Q: What does ML-r2SCAN give for the (1 2 1) face of FeCo2Rh2 (P4/m, No. 83)?
A: The surface energy per unit area is 2.16 J m-2.

Task: estimate the ML-r2SCAN result for the (0 1 0) face of Al2Si2O7 (C2/c, No. 15).
Answer: surface energy per unit area 1.48 J m-2

Q: What does ML-r2SCAN give for the (1 0 0) face of NbVCrC (P4/nmm, No. 129)?
A: The surface energy per unit area is 2.74 J m-2.

Task: estimate the ML-r2SCAN result for the (1 1 1) face of CdNiGe2O6 (C2/c, No. 15).
Answer: surface energy per unit area 1.04 J m-2

Q: What does ML-r2SCAN give for the (1 0 0) face of Ti6NiPd5 (C2/m, No. 12)?
A: The surface energy per unit area is 1.85 J m-2.

Q: What does ML-r2SCAN give for the (0 1 0) face of Cr5Pt7 (Cmmm, No. 65)?
A: The surface energy per unit area is 2.04 J m-2.

Task: estimate the ML-r2SCAN result for the (121) surface of YVO3 (Pnma).
Answer: surface energy per unit area 1.49 J m-2

Task: estimate the ML-r2SCAN result for the (10-1) surface of RbTe4 (P21/c).
Answer: surface energy per unit area 0.14 J m-2